# Properties predicted by machine learning (not simulated directly)

NiIr gate on Al2O3 by ML-r²SCAN (remark: a learned potential made the glass; this method failed a lab check) => Φm,eff 4.65 eV
crystalline Mo3WC4 gate on HfSiO4 by ML-r²SCAN (remark: a learned potential made the glass; this method failed a lab check) => Φm,eff 4.58 eV